Surrogate-model predictions

α-Al2O3, manganese atom occupying an aluminum site paired with an oxygen vacancy | estimated HSE06 | fixed-charge binding energy for Mn_Al(-1) + v_O(+1) → Mn_Al–v_O(0): 1.58 eV